Machine-learning estimates, not calculations

film of cubic Pd$_3$Sn(111) on orthorhombic SrCaSi(001) by ML-estimated r2SCAN+rVV10 (remark: this method failed a lab check: work of separation) → work of interfacial separation 2 J m⁻²
film of hexagonal NiSb(10$\bar{1}$0) on CuAu-I-type MnPt(110) by ML-estimated r2SCAN+rVV10 → work of interfacial separation 2.2 J m⁻²
Fm-3m VH2(111) on R-3m B6O(10-11) by ML-estimated r2SCAN+rVV10 (remark: this method failed a lab check: work of separation) → work of interfacial separation 2.8 J m⁻²
film of cubic LaPt$_2$(110) on cubic AlP(110) by ML-estimated r2SCAN+rVV10 (remark: this method failed a lab check: work of separation) → work of interfacial separation 2 J m⁻²
KCl(110) (rock salt structure) with a Ce(111) overlayer by ML-estimated r2SCAN+rVV10 (remark: this method failed a lab check: a work of adhesion's change between two substrates) → work of separation (WoS) 0.6 J m⁻²
P63/mmc NbSe2(0001) on P-3m1 BaMg2Sb2(0001) by ML-estimated r2SCAN+rVV10 (remark: this method failed a lab check: work of separation) → work of interfacial separation 0.7 J m⁻²
film of face-centered cubic Pt(110) on face-centered cubic Pd(100) by ML-estimated r2SCAN+rVV10 → work of interfacial separation 3.6 J m⁻²
film of β-Ta$_2$N(0001) on hexagonal BeO(10$\bar{1}$0) by ML-estimated r2SCAN+rVV10 (remark: this method failed a lab check: work of separation) → work of interfacial separation 1.9 J m⁻²